Machine-learning estimates, not calculations

a ZnSe(111)A/KDyS2(0001) junction was studied in surrogate r2SCAN+rVV10, where its work of separation W_sep equals 0.4 J/m².
a Re(0001)/Mg2Sn(110) junction was studied in surrogate r2SCAN+rVV10 (remark: this method failed a lab check: work of separation), where its work of separation W_sep equals 2.5 J/m².
I4/mmm Pt2Si(112) on Cmcm TiSi2(010) was studied in surrogate r2SCAN+rVV10, where its work of separation W_sep equals 3.2 J/m².
Within surrogate r2SCAN+rVV10, a Ti2C(111)/CoGe(001) junction is found to have a work of separation W_sep of 4.6 J/m².
CuZn(110) on ZnGa2O4(001) (spinel structure) was studied in surrogate r2SCAN+rVV10 (remark: this method failed a lab check: a work of adhesion's change between two substrates), where its work of separation W_sep equals 1.1 J/m².
P6/mmm ZrB2(10-11) on P41212 TeO2(100) was studied in surrogate r2SCAN+rVV10 (remark: this method failed a lab check: work of separation), where its work of separation W_sep equals 1.6 J/m².
Within surrogate r2SCAN+rVV10, a V3Ge(100)/Zr2Si(001) junction is found to have a work of separation W_sep of 4.2 J/m².
Within surrogate r2SCAN+rVV10, I4/mmm HfH2(112) on P3121 IrGe4(10-11) is found to have a work of separation W_sep of 2.4 J/m².